Surrogate-model predictions

estimated HSE06 predicts that the Cd_Hf-Sn_Hf pair in polar orthorhombic HfO2 (remark: shallow levels aren't counted) has a transition level above valence band (+2/+1) of 0.32 eV.
ML-predicted HSE06 predicts that a complex of one Cl atom in place of a host O atom and a single H interstitial at nearest-neighbour separation in zircon (ZrSiO4) has a fixed-charge binding energy for Cl_O(+1) + H_i(+1) → Cl_O–H_i(+2) of -0.01 eV.
estimated HSE06 predicts that Y substituting for Si beside Al replacing a Si atom in α-quartz SiO2 (P3221) (remark: shallow levels aren't counted) has a ε(+1/0) referenced to the valence band edge of 1.07 eV.
ML-HSE06 gives one Ni atom in an interstitial position adjacent to a single Y atom replacing Al in wurtzite AlN a binding energy of the complex formed via Y_Al(0) + Ni_i(-1) → Y_Al–Ni_i(-1) of 0.52 eV.
surrogate HSE06 predicts that C on O's site next to W on Zr's site in monoclinic ZrO2 has an energy released by the reaction C_O(+4) + W_Zr(+2) → C_O–W_Zr(+6) of -0.52 eV.
ML-HSE06 gives the As_Al substitutional defect in the first coordination shell of C on the Al sublattice in α-Al2O3 a charge-conserving binding energy for As_Al(0) + C_Al(0) → As_Al–C_Al(0) of 1.73 eV.
ML-estimated HSE06 gives Ge on the Si site paired with a Si interstitial in 4H-SiC an energy gain upon Ge_Si(0) + Si_i(-2) → Ge_Si–Si_i(-2) of -0.16 eV.
ML-estimated HSE06 predicts that boron on the magnesium site paired with an iron atom at an interstitial site in rock-salt MgO (remark: shallow levels aren't counted) has a +3/+2 level, VBM-referenced of 2.56 eV.